# Predictions of a model fitted to DFT for materials that may not exist

[ML-r²SCAN+rVV10] I4/mmm indium(101)/P-43m copper niobium sulfide (110) junction, fit 2 (remark: this method failed a lab check): work of separation = 0.74 J/m^2
[ML-DFT-r2SCAN] Y3Sc/a-HfO2 gate stack (remark: a learned potential made the glass; this method failed a lab check): eWF = 3.32 eV